# Surrogate-model predictions for real and hypothetical materials (not simulated directly)

When Ba6PdRu2O12Br2 (P-3m1) is calculated with ML-DFT (r2SCAN), the hole mass is 10 mₑ.

When Cs₃BrCl₂ (P-1) is calculated with ML-DFT (r2SCAN), the formation energy per atom is -2.2 eV per atom.